Calculated results with some random noise added

crystal  symmetry  case  functional  result
monoclinic HfO2  P21/c  Si_Hf substitution next to Ti at a Hf site  approximate HSE06  transition level above valence band (-1/-2) 4.64 eV
4H-SiC  -  substitutional B on the C sublattice paired with P on the C site  approximate HSE06  transition level above valence band (+1/0) 0.08 eV